Estimates, from a fitted model

For each compound: ML-estimated Debye temperature [K]; ML-estimated Young's modulus [GPa]
BaSiTe, 208, 52
SrAsZn, 268, 84
KCrHfAs2, 211, 68
DyTc, 207, 90
P6CeS8, 255, 38.7
Mo5P0.8B2.2, 496, 365
P63/mmc TmCr2Si, 366, 154
NbPAu2, 191, 104
Mo0.94Nb0.06S2, 313, 95
LaZn0.4Ni0.6C2, 412, 164
P-3m1 Lu2O2CN2, 294, 94
PdSeAl, 231, 73
Ir5HgSb, 205, 180
YbAl2Pt5, 254, 200
Fm-3m YNi2Ga, 309, 120
HoAgBi, 188, 84
LiLu0.99Ho0.01F4, 356, 92
P3I7, 114, 16.0
ScPd3B2, 372, 190
SbMoPbSeO, 206, 92
Al2(CoSi)3, 585, 242
RbNbO(AsO4)Br, 270, 52
Co6W6N, 394, 365
C2/m Ca1.1Eu2.9In3Si4, 238, 78
NbMn2B2, 676, 397
Mg3Si10H4O21, 540, 96
K2Sb2Pd, 167, 26.5
YPdRu2O, 307, 185
RbCuNi2, 197, 46.7
F2, 157, 8.9
Fm-3m TbTe0.9O0.1, 186, 71
Mg3Te2Se, 214, 37.2